Surrogate-model predictions for known or invented materials (not simulated directly)

ML-r2SCAN+rVV10 run on amorphous Si40N25H19C16 at 2.278 g/cm³ (remark: a learned potential made the glass) finished: E = 145 GPa
ML-DD-RSH-CAM run on SrTeSe2 [Pm], Br_Se center (remark: further charges may be stable) finished: ε(+1/0) − Ev = 0.96 eV
ML-r2SCAN+U run on Cu2CrO5 [P2_1/c] finished: modulus of elasticity in shear = 31.3 GPa
ML-r²SCAN run on K5Ir2O10 [C2221], (001) surface, from the bulk band edges finished: E_vac − E_VBM = 4.11 eV
ML-r²SCAN run on LiAt [P6_3mc] finished: formation energy per atom = -1.20 eV/atom
ML-r2SCAN with HSE06 band edges run on Hf3Si2/SiGe(110) metal-semiconductor junction (remark: this method failed a lab check) finished: ΦBn = 0.55 eV
ML-r2SCAN with HSE06 band edges run on NbO/SiGe(001) metal-semiconductor junction (remark: this method failed a lab check) finished: ΦBn = 0.73 eV
ML-r2SCAN+rVV10 run on Y(CN2)Cl [P2_1/m] finished: modulus of elasticity in shear = 39.8 GPa
ML-r2SCAN+D3 run on amorphous As61Te22Se17 (remark: a learned potential made the glass) finished: ΔEf = 0.09 eV/atom
ML-HSE06 run on HgIn2Se4 [P-42m] finished: high-frequency dielectric constant ε∞ = 7.18
ML-HSE06 with spin-orbit coupling run on Sr17Mn3InSb15 [P-6] finished: estimated bandgap energy = 0.14 eV
ML-r²SCAN run on HfTiCSb [P-3m1], (01-11) facet finished: surface energy γ = 1.27 J m-2